ML-r²SCANh gives Mg4MnZn3S8 (space group P21, No. 4) a formation energy of -1.36 eV atom⁻¹.
ML-r²SCAN+rVV10 gives GaSiGe8Sb (space group P4mm, No. 99) an incompressibility of 69 GPa.
ML-DFT (r2SCAN) predicts that HfRh3 in contact with ZnO (000-1) has a specific interfacial energy of -0.70 J/m2.
ML-HSE06 with spin–orbit coupling predicts that the GaSb/In0.125Al0.6875Ga0.1875As0.6875Sb0.3125 interface, coherently strained to (001)-oriented GaSb (remark: this method failed a lab check) has a barrier height for electrons going from GaSb to In0.125Al0.6875Ga0.1875As0.6875Sb0.3125 of 0.05 eV.